These calculated values have been blurred a little, so none is exact

Q: What does approximate HSE06 give for W on Hf's site next to a vacancy of Zr in HfZrO4 [Pc] (an ordered alloy) (remark: v_Zr can rearrange into a lower defect; a level of W_Hf–v_Zr may be missing)?
A: The binding energy of the pair in charge state 0 is 1.64 eV.

Q: What does approximate HSE06 give for a Sc_Al substitution next to Si in place of one Al atom in wurtzite AlN?
A: The binding energy (attraction positive) for Sc_Al(0) + Si_Al(+1) → Sc_Al–Si_Al(+1) is -0.26 eV.

Q: What does approximate HSE06 give for a nearest-neighbor pair of a missing O atom and an Al atom occupying a Ga site in InGaZnO4 [P2/m] (an ordered alloy)?
A: The pair binding energy (Al_Ga(0) + v_O(0) → Al_Ga–v_O(0)) is -0.02 eV.

Q: What does approximate HSE06 give for Al in place of one Si atom next to substitutional P on the Si sublattice in hafnon, HfSiO4?
A: The binding energy associated with Al_Si(0) + P_Si(+1) → Al_Si–P_Si(+1) is 0.17 eV.

Task: estimate the approximate HSE06 result for a complex of Y at a Hf site and Y replacing a Hf atom in monoclinic HfO2 [P21/c].
Answer: binding energy of the 0 complex -0.03 eV

Q: What does approximate HSE06 give for the N_C-P_Si pair in 4H-SiC?
A: The binding energy associated with N_C(+1) + P_Si(+1) + 2 e⁻ → N_C–P_Si(0) is 1.3 eV.

Q: What does approximate HSE06 give for Si substituting for In and the Be_Ga substitutional defect on neighbouring sites in CuAu-I ordered InGaAs2 [P-4m2] (an ordered alloy)?
A: The binding energy (positive if they attract) (between neutral defects) is 1.69 eV.

Task: estimate the approximate HSE06 result for C on N's site next to O on N's site in zinc-blende BN.
Answer: binding energy (positive if they attract) (between neutral defects) 5.08 eV

Task: estimate the approximate HSE06 result for a single H interstitial in the first coordination shell of one Sn atom in place of a host Ga atom in β-Ga2O3 [C2/m].
Answer: energy gain upon Sn_Ga(+1) + H_i(+1) → Sn_Ga–H_i(+2) -0.6 eV

Q: What does approximate HSE06 give for a complex of As in place of one Si atom and B at a Si site in silicon?
A: The binding energy with the Fermi level at the conduction band's bottom is 0.42 eV.

Q: What does approximate HSE06 give for B on Ga's site next to Si on Ga's site in zinc-blende GaAs?
A: The binding energy with the Fermi level at the valence band's top is -0.38 eV.

Task: estimate the approximate HSE06 result for Li occupying one Mg site next to N on the O sublattice in rock-salt MgO.
Answer: stabilization energy of the pair in Li_Mg(-1) + N_O(-1) → Li_Mg–N_O(-2) -0.65 eV

Task: estimate the approximate HSE06 result for a hydrogen interstitial next to an extra, interstitial hydrogen atom in bixbyite Y2O3.
Answer: binding energy for all-neutral constituents 4.19 eV

Q: What does approximate HSE06 give for a nearest-neighbor pair of S replacing an O atom and a Ge_Si substitution in alpha-quartz SiO2 [P3221]?
A: The pair binding energy at total charge -1 is 0.61 eV.

Q: What does approximate HSE06 give for carbon on the arsenic site next to a vacancy on the arsenic site in cubic BAs [F-43m] (remark: C_As–v_As(0) can rearrange into a lower defect; v_As(+1) can rearrange into a lower defect)?
A: The charge-conserving binding energy for C_As(-1) + v_As(+1) → C_As–v_As(0) is 1.03 eV.

Task: estimate the approximate HSE06 result for a complex of Y on the Ge site and interstitial H in hexagonal GeO2 (remark: Y_Ge can rearrange into a lower defect).
Answer: neutral-state association energy 4.42 eV

Task: estimate the approximate HSE06 result for the C_O-Zn_In pair in bixbyite In2O3.
Answer: binding energy (positive if they attract) (Fermi level at the conduction band's bottom) 1.99 eV

Task: estimate the approximate HSE06 result for Al replacing a Zn atom paired with a missing Zn atom in ZnTe [F-43m].
Answer: stabilization energy of the pair in Al_Zn(+1) + v_Zn(-1) → Al_Zn–v_Zn(0) 0.52 eV

Task: estimate the approximate HSE06 result for Mg occupying one Zr site immediately neighbouring Ca on the Zr sublattice in monoclinic ZrO2 (remark: the host may rearrange around Ca_Zr–Mg_Zr(0); the host may rearrange around Ca_Zr(0)).
Answer: binding energy (positive if they attract) (between neutral defects) 0.98 eV

Task: estimate the approximate HSE06 result for a vacancy on the gallium site paired with an extra, interstitial hydrogen atom in wurtzite GaN [P63mc].
Answer: pair binding energy at total charge 0 2.97 eV

Q: What does approximate HSE06 give for S at a site normally held by Ge and substitutional S on the Ge site on neighbouring sites in diamond-cubic Ge?
A: The charge-conserving binding energy for S_Ge(+1) + S_Ge(+1) → S_Ge–S_Ge(+2) is 2.17 eV.

Q: What does approximate HSE06 give for the 1NN complex of substitutional Al on the La site with Y on the La sublattice in hexagonal La2O3?
A: The binding energy (positive if they attract) (Al_La(-1) + Y_La(0) → Al_La–Y_La(-1)) is -0.58 eV.

Q: What does approximate HSE06 give for substitutional Cl on the S sublattice next to a vacant W site in 2H-WS2?
A: The binding energy (positive if they attract) (Cl_S(0) + v_W(-2) → Cl_S–v_W(-2)) is 2.73 eV.

Task: estimate the approximate HSE06 result for aluminum on the tin site next to indium replacing a tin atom in rutile SnO2 (remark: the host may rearrange around Al_Sn–In_Sn(+1)).
Answer: defect-pair binding energy for Al_Sn(+1) + In_Sn(0) → Al_Sn–In_Sn(+1) 0.79 eV

Task: estimate the approximate HSE06 result for the nearest-neighbour pair of one Sr atom in place of a host La atom and the La monovacancy in rhombohedral LaAlO3 (remark: Sr_La–v_La(0) has rearranged away from the named sites; the host may rearrange around Sr_La–v_La(0)).
Answer: pair binding energy (Sr_La(-1) + v_La(+1) → Sr_La–v_La(0)) 0.79 eV

Q: What does approximate HSE06 give for Ta on the Mo site next to a vacancy on the Mo site in bulk 2H-MoS2?
A: The pair binding energy at total charge -2 is -0.22 eV.

Q: What does approximate HSE06 give for the B_Ge-C_Si complex in zinc-blende SiGe [F-43m] (an ordered alloy) (remark: B_Ge–C_Si(-1) can rearrange into a lower defect; C_Si(0) can rearrange into a lower defect)?
A: The charge-conserving binding energy for B_Ge(-1) + C_Si(0) → B_Ge–C_Si(-1) is -0.79 eV.

Task: estimate the approximate HSE06 result for a vacancy left by a missing Ga atom adjacent to one O atom in place of a host P atom in zinc-blende GaP (remark: v_Ga can rearrange into a lower defect).
Answer: binding energy (positive if they attract) (between neutral defects) 2.87 eV

Q: What does approximate HSE06 give for a V_As vacancy beside Te substituting for As in zinc-blende AlAs (remark: Te_As–v_As can rearrange into a lower defect)?
A: The binding energy when E_F lies at the valence band's top is -0.69 eV.

Q: What does approximate HSE06 give for the Hf_Al-La_Al pair in corundum (Al2O3) (remark: some electrons of Hf_Al–La_Al(-2) may be the host's own; the host may rearrange around Hf_Al–La_Al(-2); some electrons of Hf_Al(-2) may be the host's own)?
A: The binding energy at E_F = the conduction band's bottom is 0.99 eV.